Source of all values: a machine-learned model estimating the named method's output, not calculations or measurements. Some random noise has been added.

The surrogate HSE06 result for the binding energy (separated minus paired, all defects neutral) of the nearest-neighbour pair of the Fe_Zn substitutional defect and the Pt interstitial in zinc-blende ZnSe is 1.26 eV.
According to surrogate HSE06, the binding energy for an adsorbed N atom and N on the Se sublattice side by side in monolayer MoSe2 (remark: all defects neutral) equals about 1.32 eV.
The surrogate HSE06 number for the pair dissociation energy (energy needed to split the neutral pair into isolated neutral defects) of a complex of a single B adatom and the Ti adatom at nearest-neighbour separation in monolayer MoSe2 is 2.36 eV.
For the 1NN complex of a single Au interstitial with substitutional Hf on the Zn site in ZnS (F-43m), the defect binding energy (pair and separate parts all uncharged, positive means bound) at the surrogate HSE06 level of theory is 2.0 eV.
Surrogate HSE06 pair dissociation energy (energy needed to split the neutral pair into isolated neutral defects) for a pair of adjacent defects in Ga2O3 (C2/m) comprising interstitial Pt and interstitial Ag: about 1.2 eV.
The binding energy (energy released when two neutral defects form a neutral pair) that surrogate HSE06 assigns to the Mn interstitial as a nearest neighbour of Br occupying one Sb site in GaSb (F-43m) is 0.6 eV.
For the binding energy (cost of moving the two defects far apart, all species neutral) for 3C-SiC with H at a site normally held by C sitting right next to a single Na atom replacing Si, the surrogate HSE06 value is 2.67 eV.
Surrogate HSE06 | interstitial Pt and the Si vacancy on neighbouring sites in SiO2 | binding energy (separated minus paired, all defects neutral) | 8.8 eV
Surrogate HSE06 pair stabilization energy (energy saved by combining two neutral defects into a neutral complex) for the nearest-neighbour configuration of Sb at a site normally held by As and vanadium at an interstitial site in zinc-blende AlAs: about 0.43 eV.
